Surrogate-model predictions (not calculations):

With ML-r2SCAN with HSE06 band edges, we obtain for the Al_Hf defect in Ba6MnHf(BO3)6 (R-3, #148) (in the growth that favours it most) (remark: further charges may be stable) an energy of defect formation with the Fermi level at the gap centre of -1.0 eV.
Calculations on the N_Te defect in ScSiTe3 (P-31m, #162) (in the growth that favours it most) with ML-r2SCAN+rVV10 with HSE06 band edges (remark: further charges may be stable) yield an energy of defect formation with the Fermi level at the gap centre of 2.5 eV.
With ML-r2SCAN+rVV10 with HSE06 band edges, we obtain for the Mn_Zn defect in AgZnInSe3 (Cm, #8) (in the growth that favours it most) (remark: further charges may be stable) an energy of defect formation with the Fermi level at the gap centre of -0.1 eV.
With an ML model of the study of a defect (r2SCAN+rVV10, against HSE06's band edges), we obtain for the In_i defect in Zn2In3B3As4Se4 (C2/m, #12) (remark: further charges may be stable) an E_f(defect) at E_F = (E_V + E_C)/2 for the most favorable chemical potentials of 2.3 eV.